monoclinic In1 Na3 O6 Sc2 (C2/m, monoclinic) by ML-r2SCAN → density-of-states mass m_d* for holes 7 m_0